Approximate values from a learned model for possibly hypothetical materials (not simulated directly).

Sr3Ga2Mo3O14 in Aea2, at 300 K; ML-r2SCAN; lattice contribution to thermal conductivity in the isotopically pure limit: 2.36 W m-1 K-1
Pt in Fm-3m, dilute Ni solute; ML-r2SCAN; dissolution energy from the elemental solute: -0.39 eV
CdGa₂SnAs₄(101) surface in No. 82, from the bulk band edges; ML-HSE06; VBM depth below vacuum: 4.98 eV
Au in Fm-3m, dilute Mn solute; ML-r2SCAN; dissolution energy from the elemental solute: -0.88 eV
Ir(111)/LiYF₄(112) interface; ML-r2SCAN+rVV10 with HSE06 band edges; Schottky barrier to the conduction band: 4.90 eV
Al3Sc(111) on Al2O3(01−12) (corundum structure); ML-r2SCAN+rVV10 (remark: this method failed a lab check); work of separation: 1.21 J/m^2
RbNaAl₂Cl₈ in No. 148; ML-r2SCAN+rVV10; conduction-band effective mass: 0.45 m0
amorphous Y₀.₇Ti₀.₃O₁.₄₁N₀.₁₆/4H-SiC; ML-r2SCAN with hybrid band edges (remark: a learned potential made the glass; this method failed a lab check); electron injection barrier: -0.12 eV
Hf12SnY5C6 in P-62m, (0001) surface; ML-r2SCAN; vacuum work function: 4.15 eV
Ni in No. 194, dilute Te impurity; ML-r2SCAN; dissolution energy from the elemental solute: 0.77 eV
GaNbO₄ in No. 12; ML-r2SCAN; r2SCAN-calculated ε_inf: 4.19
Sr₃Al₂O₆ in No. 12, neutral aluminum monovacancy, Al-rich; ML-r2SCAN; formation energy E_f: 10.86 eV
Nb₂SiSe₂ in No. 194; ML-r2SCAN; room-temperature resistivity: 70 μΩ-cm
InAlP₂ in No. 115, phosphorus antisite on the aluminum site, in the growth that favours it most; ML-r2SCAN with HSE06 band edges (remark: further charges may be stable); defect formation energy E^f for a mid-gap Fermi level: 1.84 eV
C₁₃H₉CdNO₄ in No. 2; ML-r2SCAN+rVV10; hole mass: 9.1 m0
AlO(OH) in P63mc; ML-r2SCAN and r2SCAN+rVV10; ε_inf: 2.86
AlIn₃As₁₂Pt₄ in No. 63; ML-r2SCAN; enthalpy of formation: -0.37 eV per atom
amorphous Al27Se73; an ML model of a learned potential; ρ: 3.82 g/cc
Hg₂SnGe₃Te₄Se₂ in No. 160; ML-r2SCANh; predicted bandgap: 0.79 eV
Ba2IrCu in R3m; ML-r2SCAN+rVV10; modulus of rigidity: 8.2 GPa
SrWN3 in P1; ML-r2SCAN; r2SCAN-calculated ε_inf: 7.33
amorphous Nb₀.₄₂La₀.₃₁W₀.₂₇O₂.₃₂₅; ML-r2SCAN with HSE06's shift (remark: a learned potential made the glass; this method failed a lab check); predicted E_Tauc: 4.34 eV
AlGeP in No. 156, oxygen incorporated on the phosphorus sublattice; ML-HSE06 (remark: further charges may be stable); ε(+/0) − Ev: 0.38 eV
Na₂SiAs₂ in No. 72; ML-r2SCAN; mean κ_lat at 300 K with no phonon–isotope scattering (r2SCAN phonon BTE): 1.45 W m-1 K-1
V₄SbRuO₁₅ in No. 7; ML-r2SCAN; modulus of rigidity: 39.2 GPa
amorphous In40Ga40W20 oxide; ML-r2SCAN+rVV10 (remark: a learned potential made the glass); ρ: 6.25 g/cc
TiVSe₄ bilayer; ML-r2SCAN+rVV10 (remark: this method failed a lab check); work of separation: 0.349 J/m^2
C18H6Co3O12 in I4; ML-HSE06; predicted bandgap: 3.75 eV
Ca2Ag3Sb in Cmce, neutral Ca vacancy, Ca-rich; ML-r2SCAN; formation energy E_f: 2.27 eV
Sr3Ga2F12 in P4/mbm; ML-r2SCAN; conduction-band effective mass: 0.59 m0
In0.75Ga0.25As/Hg0.25Zn0.75S0.0625Se0.9375 on GaAs0.6875Sb0.3125(001); ML-HSE06+SOC (remark: this method failed a lab check); CBO (Hg₀.₂₅Zn₀.₇₅S₀.₀₆₂₅Se₀.₉₃₇₅ − In₀.₇₅Ga₀.₂₅As): 0.25 eV
Ir(001)/zinc blende-type SiC(110) interface; ML-r2SCAN+rVV10 with HSE06 band edges; Schottky barrier to the conduction band: 0.91 eV